Neither calculated nor measured, every value below is a machine-learned model's estimate of what the named method would find. Some random noise has been added.

At the surrogate HSE06 hybrid DFT level, the incremental interstitial binding energy for a single gold interstitial held at a cluster of three As substituted next to a vacancy in diamond-cubic Ge (Fd-3m) (remark: all defects neutral) is 3.3 eV.
[surrogate HSE06 hybrid DFT] The trap binding energy (last interstitial only, all species neutral, positive if trapped) for the vacancy-centred Mg2V cluster in silicon-I with interstitial lithium attached is about 1.0 eV.
For Se on Ge's site next to interstitial S in zinc-blende SiGe (F-43m, an ordered alloy), the surrogate HSE06 hybrid DFT binding energy of the complex (energy released on pairing) for neutral pair from neutral constituents is 1.36 eV.
For a vacancy whose nearest neighbours include two Zn and one P in germanium, we find the surrogate HSE06 hybrid DFT total binding energy (fully separated minus clustered, neutral charge states throughout) to be 3.71 eV.
The surrogate HSE06 hybrid DFT data give the total binding energy for the vacancy-centred In2Al2V cluster in germanium (remark: all defects neutral) as 3.0 eV.
Applied to the strontium-fluorine pair (Sr(Ge)–F(i)) in zinc-blende Si0.5Ge0.5 (No. 216, long-range-ordered alloy), surrogate HSE06 hybrid DFT gives the pairing energy for neutral defects (> 0 is attractive) as 2.0 eV.
Modelling an interstitial niobium atom trapped by the Bi3V complex in Si (silicon) with surrogate HSE06 hybrid DFT, one finds that the capture energy (drop in energy on adding one neutral interstitial to the neutral cluster) is 1.46 eV.
Next is interstitial Cr next to interstitial Pt in diamond-cubic Ge (Fd-3m), where surrogate HSE06 hybrid DFT puts the binding energy (positive if they attract) (between neutral defects) at 0.7 eV.
Surrogate HSE06 hybrid DFT predicts the binding energy (positive if they attract) (between neutral defects) for substitutional aluminum adjacent to nickel at an interstitial site in diamond-cubic Ge to be 0.8 eV.
Question: For platinum at an interstitial site trapped by the Se4V cluster in germanium, what is the interstitial trapping energy (energy before capture minus energy after, neutral charge states throughout) in surrogate HSE06 hybrid DFT? Answer: 1.7 eV.
Note that the surrogate HSE06 hybrid DFT neutral-interstitial binding energy for the Cr_i defect trapped by a dopant-vacancy complex of composition Zn2V in Si-I is 1.85 eV.
The pairing energy for neutral pair from neutral constituents (positive means attraction) for Ni on Ge's site next to P on Ge's site in zinc-blende SiGe (F-43m, an ordered alloy), according to surrogate HSE06 hybrid DFT, is 1.3 eV.
System: the PGe2V cluster in diamond cubic silicon (remark: all defects neutral); functional: surrogate HSE06 hybrid DFT; cumulative binding energy: 2.7 eV.
Turning to a vacant site bordered by three Sb in substitutional positions in silicon-I after capturing an extra fluorine atom between lattice sites, the surrogate HSE06 hybrid DFT interstitial detachment energy (cost of moving the added interstitial far from the cluster, all species neutral) amounts to 2.7 eV.
Checked the surrogate HSE06 hybrid DFT pairing energy (neutral pair from neutral constituents, energy cost of separating the pair) for the Al<sub>Ge</sub>–Ru<sub>Si</sub> pair in zinc-blende SiGe (F-43m, an ordered alloy) and got 0.28 eV.
Based on surrogate HSE06 hybrid DFT, the sequential binding energy (energy with which the preformed neutral cluster holds one further neutral interstitial) for the defect in silicon-I made by adding an extra nitrogen atom between lattice sites to a complex of one vacancy and one Zn on adjoining lattice sites is estimated at about 4.3 eV.
For the Al-F pair (Al_Si–F_i) in zinc blende Si0.5Ge0.5 (ordered alloy), the surrogate HSE06 hybrid DFT binding energy Eb (positive if bound) for neutral defects is 1.16 eV.
